## AlAs1−xPx (x = 0.4375)/Zn0.875Mg0.125S0.0625Se0.9375 heterostructure (substrate: GaAs(001))
ML-HSE06+SOC results
remark: this method failed a lab check
VBM of the first layer relative to the second layer: 0.44 eV

## In0.1875Al0.8125As0.6875P0.3125/InxAl1−xP (x = 0.25) heterostructure (substrate: InP(001))
ML-HSE06+SOC results
remark: this method failed a lab check
VBM of the first layer relative to the second layer: 0.17 eV

## In0.625Al0.0625Ga0.3125As/AlAs heterostructure (substrate: GaAs(001))
ML-HSE06+SOC results
remark: this method failed a lab check
VBM of the first layer relative to the second layer: 0.75 eV

## In0.25Ga0.75As/Ge on Si0.25Ge0.75(001)
ML-HSE06+SOC results
remark: this method failed a lab check
VBM of the first layer relative to the second layer: -0.44 eV

## InxGa1−xAs (x = 0.5625)/In0.625Ga0.375As0.8125Sb0.1875 heterostructure (substrate: GaSb(001))
ML-HSE06+SOC results
remark: this method failed a lab check
VBM of the first layer relative to the second layer: -0.08 eV

## InxAl1−xAs (x = 0.75)/In0.75Al0.25As0.25P0.75 heterostructure (substrate: GaSb(001))
ML-HSE06+SOC results
remark: this method failed a lab check
VBM of the first layer relative to the second layer: 0.14 eV

## InxAl1−xN (x = 0.1875)/In0.0625Al0.6875Ga0.25N heterostructure (substrate: In0.375Al0.625N(0001))
ML-HSE06+SOC results
remark: this method failed a lab check
VBM of the first layer relative to the second layer: -0.01 eV

## AlAs1−xPx (x = 0.3125)/AlxGa1−xAs (x = 0.5) heterostructure (substrate: InP0.75Sb0.25(001))
ML-HSE06+SOC results
remark: this method failed a lab check
VBM of the first layer relative to the second layer: -0.31 eV

## AlAs1−xSbx (x = 0.875)/AlxGa1−xSb (x = 0.5) heterostructure (substrate: InAs0.375P0.625(001))
ML-HSE06+SOC results
remark: this method failed a lab check
VBM of the first layer relative to the second layer: -0.33 eV

## In0.75Al0.25As/In0.1875Al0.8125As0.75Sb0.25 on InP(001)
ML-HSE06+SOC results
remark: this method failed a lab check
VBM of the first layer relative to the second layer: 0.05 eV

## Zn0.75Cd0.25S0.0625Te0.9375/ZnxMg1−xTe (x = 0.875) heterostructure (substrate: GaSb(110))
ML-HSE06+SOC results
remark: this method failed a lab check
VBM of the first layer relative to the second layer: 0.07 eV

## Si0.9375Ge0.0625/Si0.5Ge0.5 on Si0.5Ge0.5(001)
ML-HSE06+SOC results
remark: this method failed a lab check
VBM of the first layer relative to the second layer: -0.23 eV